{"compound": "Sr12Ga2Ag3O13", "space_group": "P-3m1", "system": "neutral missing O atom (VO), O-rich", "method": "ML-r2SCAN", "ΔE_f [eV]": 5.1}
{"compound": "Mg3PdAl3Sn2", "space_group": "P6/mmm", "system": "neutral Sn vacancy, Sn-rich", "method": "ML-r2SCAN", "ΔE_f [eV]": 0.7}
{"compound": "SrAl2Te2SeS", "space_group": "R3m", "system": "neutral missing Al atom (VAl), Al-rich", "method": "ML-r2SCAN+rVV10", "ΔE_f [eV]": 3.8}
{"compound": "CaMn(BO3)2", "space_group": "P21", "system": "neutral missing O atom (VO), O-rich", "method": "ML-HSE06", "ΔE_f [eV]": 2.1}